These calculated values have been blurred a little, so none is exact

- diamond cubic Si (Fd-3m), Au on Si's site next to Te on Si's site: approximate HSE (remark: at or just beyond a band edge in HSE06) charge-state transition level (2+/1+) referenced to the VBM 0.29 eV
- zircon (ZrSiO4), N-F pair (N_O–F_O): approximate HSE charge-state transition level (2+/1+) referenced to the VBM 1.08 eV